Estimates for ideal, clean interfaces

- Pm-3m Cu3Au(110) on I-42d CaGeN2(001): estimated r2SCAN+rVV10 (remark: this method failed a lab check: work of separation) work of separation per unit area 1.98 J m⁻²
- Fm-3m TaC(100) on I4/m Hf5Te4(110): estimated r2SCAN+rVV10 work of separation per unit area 1.39 J m⁻²
- TiAl(101)/Si-ended CoSi(111) interface: estimated r2SCAN+rVV10 (remark: this method has passed no lab check, and failed one on pairs that react) interface separation energy 3.79 J m⁻²
- orthorhombic Pb₃O₄(110) covered by cubic Co₂MnSi(111): estimated r2SCAN+rVV10 (remark: this method failed a lab check: work of separation) work of separation per unit area 1.97 J m⁻²